| Formula | Space group | Functional | Result |
|---|---|---|---|
| MgZnS2 | Cm | ML-r²SCAN+rVV10 | net magnetization 0.000 Bohr magnetons per atom |
| Cr3In2Sb3AsO18 | Pcca | ML-r²SCAN+U | pressure coefficient of the band gap dE_g/dP 19 meV/GPa |
| Ba8Mg6Sc6In3Bi2As3 | P-1 | ML-r²SCAN+rVV10 | 650 nm reflectance 44.1 % |
| BaLiInTe2S | P42/m | ML-r²SCAN+rVV10 | universal anisotropy factor AU 0.47 |